Surrogate-model predictions for materials that may not exist

tetragonal O₂CuAu₃Ge₄ (P-4m2, No. 115)
functional: ML-r2SCAN
predicted band gap: 0.00 eV

Ga36Re2RuRh5W10 (Cmme), (001) surface
functional: an ML model of the study of adsorption in HSE06 (starting from r2SCAN's structures)
adsorption energy of H by HSE06: -0.55 eV

orthorhombic Cu₆Y₂Sr₂Ba₂O₁₃ (Fmm2, No. 42), V_O center, in the growth regime where the defect forms most readily
functional: ML-r2SCAN with HSE06 band edges
remark: further charges may be stable
formation energy with Fermi level in mid gap: 0.88 eV

a-Te₂₆.₂Sr₈.₃Ti₅.₂O₃₉.₂N₂₁.₁
functional: ML-HSE06
remark: a learned potential made the glass
predicted gap with tail states: 2.75 eV

a-Ge-S (33 at.% S, balance Ge)
functional: ML-r2SCAN+rVV10
remark: a learned potential made the glass
Young's modulus: 57 GPa

monoclinic WAgLi₂O₆(110) (C2/m, No. 12)
functional: ML-r2SCAN
surface energy: 0.42 J/m²

Sc₃In/BAs(001) interface
functional: ML-r2SCAN
interface energy: -0.79 J/m²

ScAl₃(110)/GaF₃(10-14) Schottky contact
functional: ML-r2SCAN+rVV10 with HSE06 band edges
remark: this method failed a lab check
electron barrier: 1.24 eV

tetragonal NiMn₂As₂ (P-4m2, No. 115), neutral V_Mn center, at the Mn-rich extreme
functional: ML-r2SCAN+rVV10
defect formation energy: 0.73 eV

amorphous In25Sn8Se67
functional: ML-r2SCAN with HSE06's shift
remark: a learned potential made the glass; this method failed a lab check
predicted Tauc gap: 1.16 eV

orthorhombic Pd₂RhMg₄ (Cmmm, No. 65)
functional: ML-r2SCAN
energy of formation: -0.51 eV per atom

monoclinic AlYSr₄Te₇ (C2/m, No. 12), temp. 300 K
functional: ML-r2SCAN+rVV10
isotopically pure lattice thermal conductivity: 1.03 W/(m K)

CuGaO₂(01-12) grown on PrOBr(001)
functional: ML-r2SCAN+rVV10
remark: this method failed a lab check
work of separation: 0.36 J/m²

orthorhombic SnV₃Mn₂Mg₂S₁₁(130) (Imm2, No. 44)
functional: ML-r2SCAN
surface energy: 0.52 J/m²

a-S-Sb-As-Ge (29 at.% Sb, 7 at.% As and 4 at.% Ge, balance S)
functional: ML-r2SCAN+rVV10
remark: a learned potential made the glass
Young's modulus: 18.3 GPa

amorphous Sb31As9Se24Te36
functional: ML-r2SCAN with HSE06's shift
remark: a learned potential made the glass; this method failed a lab check
predicted Tauc gap: 0.86 eV